Estimated by a model fitted to DFT

- 4H-SiC in No. 186, indium–hydrogen complex (In$_\text{Si}$–H$_\text{i}$): ML-estimated HSE06 binding energy (positive if they attract) (Fermi level at the valence band's top) 0.83 eV
- wurtzite AlN, lanthanum–hydrogen complex (La$_\text{Al}$–H$_\text{i}$): ML-predicted HSE06 binding energy (positive if they attract) (Fermi level at the valence band's top) 0.29 eV
- beta-Si$_{3}$N$_{4}$ in No. 176, silicon–tellurium complex (Si$_\text{N}$–Te$_\text{N}$): surrogate HSE06 (remark: shallow levels aren't counted) transition level above valence band (0/-2) 4.95 eV
- B4 ZnO, zirconium–beryllium complex (Zr$_\text{Zn}$–Be$_\text{i}$): estimated HSE06 (remark: shallow levels aren't counted) transition level below conduction band (+4/+2) 0.51 eV
- HfSiO$_{4}$ in No. 141, aluminum–aluminum complex (Al$_\text{Hf}$–Al$_\text{Hf}$): estimated HSE06 binding energy (positive if they attract) (Al_Hf(0) + Al_Hf(+1) → Al_Hf–Al_Hf(+1)) 1.26 eV
- monoclinic HfO2 in P21/c, Ag on Hf's site next to interstitial N: ML-predicted HSE06 binding energy (positive if they attract) (Fermi level at the conduction band's bottom) -1.1 eV
- Al2O3 in R-3c, Ru migration by the interstitial mechanism, corundum, charge +3: ML-r²SCAN migration barrier 4.08 eV
- zincblende InP, nitrogen–chromium complex (N$_\text{P}$–Cr$_\text{i}$): ML-estimated HSE06 binding energy (positive if they attract) (Fermi level at mid-gap) 0.26 eV
- Al in No. 225, diffusion of interstitial oxygen, fcc: surrogate r²SCAN migration barrier 0.74 eV
- rocksalt MgO, arsenic–tin complex (As$_\text{O}$–Sn$_\text{Mg}$): ML-predicted HSE06 (remark: shallow levels aren't counted) transition level below conduction band (+2/+1) 4.81 eV
- wurtzite GaN in No. 186, fluorine–molybdenum complex (F$_\text{N}$–Mo$_\text{Ga}$): ML-estimated HSE06 binding energy (positive if they attract) (Fermi level at mid-gap) -0.42 eV
- HfZrO4 in Pc, Mn on Hf's site next to Sr on Hf's site, an ordered alloy: ML-predicted HSE06 binding energy (positive if they attract) (Mn_Hf(0) + Sr_Hf(0) → Mn_Hf–Sr_Hf(0)) 0.72 eV